Calculated results with some random noise added

We ran approximate r2SCAN on Mo migration by the interstitial mechanism in InGaAs2 (space group P-4m2) (ordered zinc-blende, charge +2, unpaired electrons: 2) (remark: The search reached its limit of time before it had tried every likely hop, so a lower path is likelier than usual; If the spin changes on the way, to 4 unpaired electrons, the barrier in r2SCAN could be as low as 0.62 eV; If the spin changes on the way, to 4 unpaired electrons, the barrier in HSE06 could be as low as 0.62 eV) and found that its migration barrier (within the (0 0 1) plane) is 1.1 eV.
When Ru(i)(+2) in α-Al2O3 is calculated with approximate r2SCAN (remark: At the highest saddle the closed shell isn't the lowest electronic state), the kinetic barrier to long-range diffusion (along [0 0 1]) is 5.42 eV.
We ran approximate r2SCAN on B_int, q = +1 in SiC (4H) and found that its diffusion barrier (within the (0 0 1) plane) is 0.96 eV.
We ran approximate HSE06 on the Cr interstitial, q = +1 in BAs (zinc-blende, unpaired electrons: 5) and found that its kinetic barrier to long-range diffusion (in all three dimensions) is 1.52 eV.
We ran approximate r2SCAN on Zr atom at an interstitial site in charge state +4 in BeO (space group P63mc) (wurtzite) (remark: In r2SCAN a form with the displaced host atom further from the guest, or the host further rearranged, lies up to 0.1 eV below the lowest compact form) and found that its migration barrier (in all three dimensions) is 1.64 eV.
We ran approximate r2SCAN on interstitially diffusing Cr, q = +2 in LaAlO3 (space group R-3c) (rhombohedral, unpaired electrons: 4) and found that its migration enthalpy (in all three dimensions) is 2.16 eV.
We ran approximate r2SCAN on interstitially diffusing Mo with charge +3 in Y3Al5O12 (garnet, unpaired electrons: 3) and found that its migration barrier (in all three dimensions) is 1.4 eV.
When the -1 state of N on O moving with a neighbouring V_O in SiO2 (α-quartz) is calculated with approximate HSE06 (remark: At the highest saddle the closed shell isn't the lowest electronic state), the hopping barrier for long-range diffusion (along [0 0 1]) is 5.12 eV.
When Cu interstitial carrying total charge +1 in WS2 (bulk 2H) is calculated with approximate HSE06, the migration enthalpy (within the (0 0 1) plane) is 0.79 eV.
When the Ta_Ru–V_Ru complex in Ru (space group P63/mmc) (hcp) is calculated with approximate r2SCAN, the hopping barrier for long-range diffusion (in all three dimensions) is 2.2 eV.
When Mg substituting Al and migrating via a Al vacancy with charge -4 in AlN (space group P63mc) (wurtzite) is calculated with approximate HSE06 (remark: The guest and the vacancy have formal charges of one sign, so they may repel, and be kept together only by the definition), the migration barrier (within the (0 0 1) plane) is 2.37 eV.
We ran approximate r2SCAN on Cu_i in the +2 charge state in SrTiO3 (space group I4/mcm) (tetragonal, unpaired electrons: 1) and found that its migration energy (in all three dimensions) is 2.26 eV.
When Mn_int in the +2 charge state in ZnTe (space group F-43m) (zinc-blende, unpaired electrons: 5) is calculated with approximate HSE06, the migration enthalpy (in all three dimensions) is 0.6 eV.
We ran approximate r2SCAN on interstitial Mo diffusion in Ge (space group Fd-3m) (diamond-cubic, charge 0) (remark: At the highest saddle the closed shell isn't the lowest electronic state; If the spin changes on the way, to 2 unpaired electrons, the barrier in r2SCAN in the smaller cell could be as low as 0.80 eV; If the spin changes on the way, to 4 unpaired electrons, the barrier in r2SCAN could be as low as 0.80 eV; If the spin changes on the way, to 4 unpaired electrons, the barrier in HSE06 could be as low as 0.87 eV) and found that its migration enthalpy (in all three dimensions) is 1.05 eV.
We ran approximate r2SCAN on interstitial B atoms in TaN (WC-type) and found that its rate-limiting migration barrier (within the (0 0 1) plane) is 0.33 eV.
When the -1 state of interstitial P in GeO2 (α-quartz) is calculated with approximate HSE06 (remark: In r2SCAN a form with the displaced host atom further from the guest, or the host further rearranged, lies up to 0.3 eV below the lowest compact form), the diffusion barrier (in all three dimensions) is 2.29 eV.
We ran approximate HSE06 on diffusing Co interstitials [+3] in β-Ga2O3 (remark: r2SCAN's barrier changed by -0.31 eV from the smaller supercell to the larger, so it may not be converged in the cell's size; At the highest saddle the closed shell isn't the lowest electronic state; If the spin changes on the way, to 4 unpaired electrons, the barrier in r2SCAN in the smaller cell could be as low as 1.05 eV; In r2SCAN, in the smaller cell, this record's own spin lies at only 0.96 eV at the highest saddle of the path with 4 unpaired electrons; If the spin changes on the way, to 2 unpaired electrons, the barrier in r2SCAN could be as low as 0.83 eV; If the spin changes on the way, to 2 unpaired electrons, the barrier in HSE06 could be as low as 0.78 eV; In r2SCAN, in the smaller cell, this record's own spin lies at only 0.80 eV at the highest saddle of the path with 2 unpaired electrons) and found that its long-range migration barrier (along [0 1 0]) is 1.62 eV.
When C migration by the interstitial mechanism in NiSi2 (space group Fm-3m) (fluorite-type) is calculated with approximate r2SCAN, the activation energy for migration (in all three dimensions) is 0.74 eV.
When interstitial Ga diffusion in TiO2 (space group I41/amd) (anatase, charge +3) is calculated with approximate HSE06, the migration barrier (in all three dimensions) is 0.46 eV.
We ran approximate r2SCAN on vacancy-mediated O diffusion in ZnS (space group F-43m) (zinc-blende, on S's site, paired with a vacancy of S, charge 0) and found that its kinetic barrier to long-range diffusion (in all three dimensions) is 3.13 eV.
We ran approximate r2SCAN on Zr(Ga) diffusing via V(Ga) with charge -2 in zinc-blende GaAs and found that its hopping barrier for long-range diffusion (in all three dimensions) is 1.91 eV.
When interstitial Al carrying total charge +1 in zinc-blende InP is calculated with approximate r2SCAN, the kinetic barrier to long-range diffusion (in all three dimensions) is 0.52 eV.
We ran approximate HSE06 on Sb on interstitial sites [+5] in rock-salt MgO (remark: 1 of the search's elastic bands or relaxations gave no result, which could hide a lower path; In r2SCAN another form that isn't compact lies up to 0.5 eV below the one that the barrier counts from) and found that its long-range migration barrier (in all three dimensions) is 3.87 eV.
We ran approximate r2SCAN on interstitial Ar atoms carrying total charge 0 in monoclinic ZrO2 and found that its migration energy (within the (1 0 0) plane) is 2.18 eV.
We ran approximate r2SCAN on Al migration by the interstitial mechanism in SnO (space group P4/nmm) (tetragonal, charge +1) (remark: r2SCAN's barrier changed by +0.39 eV from the smaller supercell to the larger, so it may not be converged in the cell's size) and found that its rate-limiting migration barrier (within the (0 0 1) plane) is 1.59 eV.
When In_int in the +3 charge state in BN (zinc-blende) is calculated with approximate HSE06 (remark: In r2SCAN a form with the displaced host atom further from the guest, or the host further rearranged, lies up to 0.3 eV below the lowest compact form), the kinetic barrier to long-range diffusion (in all three dimensions) is 4.59 eV.
We ran approximate HSE06 on interstitial Cu atoms carrying total charge +1 in LiTaO3 (space group R3c) (rhombohedral) and found that its diffusion barrier (within the (0 0 1) plane) is 0.66 eV.
We ran approximate r2SCAN on diffusing C interstitials in TiN (rock-salt) and found that its diffusion barrier (in all three dimensions) is 2 eV.
We ran approximate HSE06 on Ca_i carrying total charge +2 in MoS2 (bulk 2H) (remark: r2SCAN's barrier changed by -0.28 eV from the smaller supercell to the larger, so it may not be converged in the cell's size) and found that its long-range migration barrier (within the (0 0 1) plane) is 1.28 eV.
We ran approximate HSE06 on C_int(+4) in In2O3 (bixbyite) and found that its kinetic barrier to long-range diffusion (in all three dimensions) is 1.89 eV.
When Ga_int(+3) in La2O3 (space group P-3m1) (hexagonal) is calculated with approximate HSE06 (remark: The lowest form's or the saddle's largest moves, in the smaller cell and then in HSE06, add up to over 0.8 Å, so HSE06's value is less sure), the long-range migration barrier (within the (0 0 1) plane) is 0.8 eV.
We ran approximate r2SCAN on P migration by the vacancy mechanism in TiSi2 (space group Fddd) (C54, on Si's site, paired with a vacancy of Si) and found that its migration enthalpy (along [1 0 0]) is 0.83 eV.